Approximate values from a learned model for known or invented materials

Crystal, Symmetry, System, Method, Remark, Result
C₁₄H₁₆PtN₂O₆, #14, -, ML-r2SCAN+rVV10, -, effective mass of holes 7.4 m₀
Al₀.₄₆Ti₀.₂₉La₀.₂₅O₁.₆₄₅ glass, -, -, ML-r2SCAN+rVV10, a learned potential made the glass, E_form -3.42 eV atom⁻¹
Hf₀.₄Pb₀.₃₉Sn₀.₂₁O₁.₆₁ glass, -, -, ML-r2SCAN+rVV10, a learned potential made the glass, Young modulus 70 GPa
MgAl8Cu3Sn8, Cmcm, -, ML-r2SCAN meta-GGA, -, shear modulus of elasticity 23.0 GPa
Mg₃As, #12, -, ML-DFT (PBEsol), -, formation enthalpy -0.27 eV atom⁻¹
"(Ga,Nb)Ox-inserted amorphous SiO₂/HfO₂ (inserted cations: 50% Ga, 50% Nb)", -, -, ML-r2SCAN meta-GGA, a learned potential made the glass; this method failed a lab check; the HfO2 is largely crystalline, threshold voltage shift ΔVth 0.001 V
In₂Se₅, #87, -, ML-r2SCAN+rVV10, -, αV/3 at 300 K 13.9 ppm/K
Bi2SiS5, C2/c, -, ML-r2SCAN meta-GGA, -, high-frequency dielectric constant ε∞ (r2SCAN) 8.1
Yb2O2S, P-3m1, -, ML-HSE06 hybrid DFT, -, predicted band-gap energy 2.84 eV
CH₅O₃P, #14, -, ML-r2SCAN+rVV10, -, B0 17.4 GPa
C₀.₈H₀.₁₆Si₀.₀₄ glass (ρ = 2.959 g/cm³), -, -, ML-r2SCAN+rVV10, a learned potential made the glass, E_form 0.50 eV atom⁻¹
Si₀.₅₉Ta₀.₄₁OxNy glass (N/(N+O) = 0.11), -, -, ML-r2SCAN meta-GGA, a learned potential made the glass, DC dielectric constant 8.4
(001)-oriented LuZnGaO₄ surface, #11, from the bulk band edges, ML-r2SCAN meta-GGA, -, E_vac − E_VBM 6.77 eV
film of La₂Pd₂O₅(110) [P4₂/m] on MgF₂(101) [P4₂/mnm], -, -, ML-r2SCAN+rVV10, this method failed a lab check, interface separation energy 0.88 J/m2
largely disordered PdTi on an a-ZrO₂ substrate, -, -, ML-r2SCAN meta-GGA, a learned potential made the glass, unrelaxed work of separation 4.06 J/m2
Sm on GaP(001), -, -, ML-r2SCAN meta-GGA, -, areal energy density of the interface -3.17 J/m2
Na2CsYH6, Fm-3m, (111) surface, ML-r2SCAN meta-GGA, -, E_vac − E_VBM 4.28 eV
Ag₂In₂TeSe₃, #5, "neutral vacant Se site, Se-rich regime", ML-r2SCAN+rVV10, -, formation enthalpy 2.03 eV
ZnSnTe₂, #156, -, ML-r2SCAN+rVV10, without LO-TO splitting, top zone-centre optical mode 171 cm^-1
La₂O₂Te(103) [I4/mmm]/La₂O₃(0001) [P3̄m1] junction, -, -, ML-r2SCAN+rVV10 with HSE06 band edges, -, VBO (La₂O₂Te relative to La₂O₃) 2.40 eV
Ca2V2O7, P-1, -, ML-r2SCAN meta-GGA, -, high-frequency dielectric constant ε∞ (r2SCAN) 3.78
LaVAl2, C2/m, (11-1) surface, ML-r2SCAN meta-GGA, -, O adsorption energy (r2SCAN) -2.54 eV
Cd₃MnTe₄, #121, -, ML-HSEsol, -, predicted band-gap energy 1.94 eV
Ta₄GeB₃, #194, "B hopping between interstitial positions, path: the easiest", ML-r2SCAN on a learned potential's paths, -, migration barrier 0.65 eV